Learned estimates of DFT results (not first-principles results).

[ML-r2SCAN] CsO8Se2Y (space group P-3): ab-plane hole mass = 10.4 m0
[ML-r2SCAN+rVV10] Al2MgSe4 (space group I4/m): ab-plane hole mass = 1.67 m0
[ML-r2SCAN+rVV10] BaFe4MnS8 (space group P3): ab-plane hole mass = 3.03 m0
[ML-r2SCAN] BaCa2O8V2 (space group R-3m): ab-plane hole mass = 2.80 m0
[ML-r2SCAN+U] FeAlRh2O6 (space group P-6m2): ab-plane hole mass = 1.99 m0
[ML-r2SCAN] LiVO3 (space group R3m): ab-plane hole mass = 2.14 m0
[ML-r2SCAN] BePtO3 (space group R3): ab-plane hole mass = 3.3 m0
[ML-r2SCAN+rVV10] Cl2Cs3FrI6K4 (space group R3): ab-plane hole mass = 4.8 m0
[ML-r2SCAN+rVV10] Sb2TeSe2 (space group P-3m1): ab-plane hole mass = 0.255 m0
[ML-r2SCAN] Ba4SrCa2F14 (space group I4/mcm): ab-plane hole mass = 7.3 m0
[ML-r2SCAN] Ag2Al2CaS2Te3 (space group I-4m2): ab-plane hole mass = 0.56 m0
[ML-r2SCAN] GaInMgO4 (space group I-4): ab-plane hole mass = 3.9 m0
[ML-r2SCAN] Al2As2Hg5S3Se2 (space group R3m): ab-plane hole mass = 0.48 m0
[ML-r2SCAN+U] MgO4Ti (space group I41md): ab-plane hole mass = 1.98 m0
[ML-r2SCAN+rVV10] F6HgIrTl (space group P312): ab-plane hole mass = 8.9 m0
[ML-r2SCAN+rVV10] PuSe4Tl (space group P4/nbm): ab-plane hole mass = 2.30 m0